Crystal	Functional	Shortest interfacial contact distance [Å]
NaCl(110)/AgScSe2(0001) interface, fit 2	ML-r2SCAN+rVV10	2.59
WB(001)/BAs(110) interface	ML-r2SCAN+rVV10	1.72
LaBr3(10-10)/Ta2Te3(20-1) interface	ML-r2SCAN+rVV10	3.55
PdCoO2(01-12)/Ru(0001) interface, fit 3	ML-r2SCAN+rVV10	2.08
Cr(110)/RuSb2(110) interface	ML-r2SCAN+rVV10	2.58
Ba2ZnSb2(011)/GdAlO3(001) interface	ML-r2SCAN+rVV10	2.48
BaAg5(0001)/GaAs(110) interface	ML-r2SCAN+rVV10	2.55
CaTiO3(010)/Mg2SiO4(100) interface	ML-r2SCAN+rVV10	1.93
Ni3Se2(11-20)/AlGaN2(100) [wurtzite (11-20)] interface, fit 3	ML-r2SCAN+rVV10	1.91
Li(110)/ScAlN2(010) [wurtzite (10-10)] interface	ML-r2SCAN+rVV10	1.94
Pt(110)/TaRu(101) interface	ML-r2SCAN+rVV10	2.51
cubic TaN(100)/SrZn2P2(0001) interface	ML-r2SCAN+rVV10	2.24
IrP3(100)/NiSi(111) interface	ML-r2SCAN+rVV10	2.15
Si2CN4(100)/monoclinic HfZrO4(001) [ferroelectric hafnia (100)] interface	ML-r2SCAN+rVV10	1.67
ErAs(100)/AlNbO4(001) interface	ML-r2SCAN+rVV10	2.34
Ir(111)/CaP(10-10) interface	ML-r2SCAN+rVV10	2.35
rhombohedral BaTiO3(11-20)/BaMoO4(001) interface	ML-r2SCAN+rVV10	2.34
NdN(100)/cubic BN(100) interface	ML-r2SCAN+rVV10	1.54
Pt(111)/SrCN2(11-20) interface	ML-r2SCAN+rVV10	2.10
Mg(0001)/WO3(001) interface	ML-r2SCAN+rVV10	1.97
Ta2Ni(110)/InNbO4(110) interface, fit 2	ML-r2SCAN+rVV10	2.01
TiGe2(111)/Li2Se(110) interface	ML-r2SCAN+rVV10	2.56
P63/mmc Ta4AlC3(0001) on P6222 TaGe2(10-10)	ML-r2SCAN+rVV10	2.60
P63mc ZnO(11-20) on Pna21 LiB3O5(100)	ML-r2SCAN+rVV10	1.51
RuO2(110)/BaGeO3(001) interface	ML-r2SCAN+rVV10	2.04
Mo2N(001)/PdGa(100) interface	ML-r2SCAN+rVV10	2.32
Ge2ON2(110)/Cu3NbS4(110) interface	ML-r2SCAN+rVV10	1.90
ZrB2(10-11)/SrCN2(01-12) interface	ML-r2SCAN+rVV10	1.71
TaN(10-10) (P-6m2)/Zn2SiO4(11-20) interface	ML-r2SCAN+rVV10	1.95
Sb2Te(0001)/PbS(111) interface	ML-r2SCAN+rVV10	3.45
ThTe(111)/WC(10-11) interface, fit 3	ML-r2SCAN+rVV10	2.52
hexagonal NbN(10-11)/Ca2Si(001) interface, fit 2	ML-r2SCAN+rVV10	2.41